# Learned estimates of DFT results for possibly hypothetical materials (not calculations)

B6Ba7O18Zr in R-3, No. 148, Co_Zr / ML-r2SCAN with HSE06 band edges (remark: further charges may be stable) / (0/-) defect level above the top of the valence band 1.49 eV
BBiS3 in P21/c, No. 14, As_S / ML-DFT-HSE06 (remark: further charges may be stable) / (0/-) defect level above the top of the valence band 0.84 eV
Ga13In14P27Sb2 in R3, No. 146, Mg_In / ML-r2SCAN+rVV10 with HSE06 band edges (remark: further charges may be stable) / (0/-) defect level above the top of the valence band 0.10 eV
Co2S18Sc4SeTe2 in P1, No. 1, V_S / ML-DD-RSH-CAM (remark: further charges may be stable) / (0/-) defect level above the top of the valence band 1.32 eV
bismuth oxyselenide in P-3m1, No. 164, Te_O / ML-DFT-HSE06 (remark: further charges may be stable) / (0/-) defect level above the top of the valence band 1.47 eV
Ag2S2Sc2Te5ThZn in I-4, No. 82, Zn_Th / ML-r2SCAN+rVV10 with HSE06 band edges (remark: further charges may be stable) / (0/-) defect level above the top of the valence band 0.20 eV
As3Cd2SbSi2 in P2221, No. 17, V_As / ML-DD-RSH-CAM (remark: further charges may be stable) / (0/-) defect level above the top of the valence band 0.44 eV
N8O6P6Sr3 in P-3, No. 147, Li_Sr / ML-DD-RSH-CAM (remark: further charges may be stable) / (0/-) defect level above the top of the valence band 1.22 eV
arsenic pentoxide in P41212, No. 92, N_O / ML-DFT-HSE06 (remark: further charges may be stable) / (0/-) defect level above the top of the valence band 2.30 eV
GaInN2 in I-42d, No. 122, Mg_In / ML-DFT-HSE06 (remark: further charges may be stable) / (0/-) defect level above the top of the valence band 0.05 eV
CaCuFS in P4/nmm, No. 129, V_S / ML-DD-RSH-CAM (remark: further charges may be stable) / (0/-) defect level above the top of the valence band 3.58 eV
Cu6NbSe8Ta in F-43m, No. 216, Ni_Nb / ML-r2SCAN with HSE06 band edges (remark: further charges may be stable) / (0/-) defect level above the top of the valence band 1.23 eV